Approximate values from a learned model for possibly hypothetical materials

Compound  Space group  System  Functional  Remark  Result
monolayer Bi2Se3 on Pd(110)  -  -  ML-r2SCAN+rVV10  -  unrelaxed work of adhesion 2.3 J/m²
amorphous S80Ti15La5 oxynitride with 9% N  -  -  ML-r2SCAN  a learned potential made the glass  formation energy per atom -2.1 eV atom⁻¹
triclinic In2CuTl2Zr3Sb  P-1, #2  neutral V_Cu, Cu-rich  ML-r2SCAN  -  E_f 0.9 eV
monoclinic SrRb2P2O7  C2/c, #15  -  ML-r2SCAN  -  static dielectric constant ε_0 7